Estimates, from a fitted model

# ML-estimated atomic volume [Å³ per atom]; ML-estimated Debye temperature Θ_D [K]
H5MnHg4SO3F3, 14.0, 180
calcium zinc germanide CaZnGe, 21, 340
Y4Al13W4O12, 13.7, 450
KInH5Se2P2O6, 14.4, 250
Sc2GeSe, 21, 380
Y2Te7Cl2O17, 16.5, 260
PdAs6Te10, 28, 180
HgH10N2I4O, 17.5, 140
Na2KH9C5O2Cl4, 13.7, 260
Y2Sn2Si3Rh3, 17.9, 330
Sr3Sm2V6H6O18, 11.3, 440
Sr-In-Ag compound SrInAg5, 21, 200
tetragonal barium thulium palladium oxide BaTm2PdO5 (P4/mbm), 13.5, 370
LiGaH9C2N, 9.9, 300
orthorhombic RbNbS1.92W0.08O9 (Pnma), 15.0, 310
sodium zinc molybdenum oxide Na4ZnMo3O12, 14.6, 350
tetragonal yttrium iridium silicide YIrSi3 (I4mm), 16.9, 380
calcium iridium silicide CaIrSi, 19.0, 280
indium titanium oxide In1.8Ti0.2O3.057, 12.5, 440
CsKPt2S4O16, 14.7, 270
lanthanum rhenium germanide LaRe2Ge2, 18.9, 280
MnAl3SiBO9, 11.5, 680
KAg(CO)2, 16.3, 240
lanthanum silver arsenide LaAg4As3, 20, 230
Ba3MnBe2Ge2As6O20, 14.8, 350
Mg-Ni compound MgNi13, 11.3, 450
magnesium cobalt hydride Mg2CoH5, 8.3, 640
BiSF5, 15.9, 200
Gd3Si2S8Cl, 22, 280
hexagonal RbSrSiClO3 (P-6m2), 18.8, 340
SrRu(SiO3)3, 12.9, 490
cesium aluminum selenide Cs3AlSe3, 39, 130